The (101) surface of barium calcium oxide Ba2CaO3 [Fddd] (from the bulk band edges) was studied in ML-r2SCAN, where its E_vac − E_VBM equals 3.2 eV. The H interstitial in zirconium trisulfide [Cmcm] (in the growth limit that most favours this defect) was studied in ML-r2SCAN+rVV10 with HSE06 band edges (remark: further charges may be stable), where its formation energy for EF in the middle of the band gap equals 1.4 eV. Within ML-r2SCAN+rVV10 with HSE06 band edges, Ru (11-20)/1L-PbI2 (remark: this method failed a lab check) is found to have a barrier height ΦBn of 0.7 eV. GeIrTe [P21/c] was studied in ML-r2SCAN+rVV10, where its κL (avg., isotopically pure, 300 K, r2SCAN-BTE) equals 22 W/mK.